compound	space group	method	static k value
Ca$_3$SrBe$_4$F$_{16}$	Cm	ML-r2SCAN meta-GGA	7.4
Cs2SnGe3O9	P63/m	ML-r2SCAN meta-GGA	8.0
Tm$_3$Cu$_3$Sb$_4$	I$\bar{4}$3d	ML-r2SCAN meta-GGA	31.8
CaLa$_2$Sc$_2$O$_7$	I4/mmm	ML-r2SCAN+U and HSE06	43.5
Cs$_3$Bi$_2$F$_9$	P$\bar{3}$m1	ML-r2SCAN and r2SCAN+rVV10	10.2
Cu$_2$ZnMo$_2$O$_8$	R3	ML-HSE06 hybrid DFT	11.1
Ba$_2$MnPuO$_6$	Cm	ML-r2SCAN+U and HSE06	23.5
Mn2FeMoO6	P1	ML-r2SCAN+U and HSE06	26.8
Ga$_7$O$_3$(PO$_4$)$_5$	C2	ML-r2SCAN meta-GGA	6.01
TiMnGe$_2$C$_2$O$_8$	Pm	ML-r2SCAN+U, with HSE06's ε∞	10.3
ordered SrTe$_{0.5}$Se$_{0.5}$	R$\bar{3}$m	ML-r2SCAN and r2SCAN+rVV10	10.3
LiBGe$_2$O$_6$	R$\bar{3}$	ML-PBE0	10.4